Machine-learning estimates, not calculations

With ML-r²SCAN+rVV10, we obtain for ZrN(100) covered by CuTe(001) a work of separation per unit area of 1.34 J/m2.

With ML-r²SCAN+rVV10, we obtain for Rb₂S₃(010) covered by LaNbO₄(010) a work of separation per unit area of 0.66 J/m2.

With ML-r²SCAN+rVV10, we obtain for P6/mmm HfB2(0001) on Fm-3m Na2Se(111) (remark: this method failed a lab check: work of separation) a work of separation per unit area of 1.12 J/m2.

Calculations on Immm V3B4(110) on R-3m KHoS2(0001) with ML-r²SCAN+rVV10 (remark: this method failed a lab check: work of separation) yield a work of separation per unit area of 0.42 J/m2.

Calculations on Li₂O(111) covered by NdB₆(111) with ML-r²SCAN+rVV10 (remark: this method failed a lab check: work of separation) yield a work of separation per unit area of 0.58 J/m2.

Calculations on a Ba(110) coating on Pt-terminated PtCoO₂(0001) (delafossite structure) with ML-r²SCAN+rVV10 (remark: this method has passed no lab check, and failed one on pairs that react) yield an interface separation energy of 3.51 J/m2.

Calculations on Hf₂Ge(211) covered by Y₂BiO₂(001) with ML-r²SCAN+rVV10 yield a work of separation per unit area of 2.16 J/m2.

Calculations on Ca₃SiO(001) covered by Ag(100) with ML-r²SCAN+rVV10 (remark: this method failed a lab check: work of separation) yield a work of separation per unit area of 1.17 J/m2.

Calculations on RbBr(100) covered by Tb(0001) with ML-r²SCAN+rVV10 (remark: this method failed a lab check: work of separation) yield a work of separation per unit area of 0.31 J/m2.

With ML-r²SCAN+rVV10, we obtain for Sb₂Te₂Se(0001) covered by PdAs₂(111) (remark: this method failed a lab check: work of separation) a work of separation per unit area of 0.77 J/m2.

With ML-r²SCAN+rVV10, we obtain for I4/mcm Hf2Ge(101) on P4/mmm NbRu(110) a work of separation per unit area of 4.49 J/m2.

With ML-r²SCAN+rVV10, we obtain for C2/m Gd3BiO3(100) on P21/c TaON(111) a work of separation per unit area of 1.57 J/m2.